Estimates, from a fitted model

Table. ML-estimated Debye temperature [K].
K2N3O6: 234
Rb3SnTe3: 125
Ir0.88Ni0.12: 376
Ag0.03Li0.27TaS2: 254
LuNi0.68Si2.3475Al0.7825: 424
TaAgPd: 290
LuCuP: 327
Ir2Ga3: 294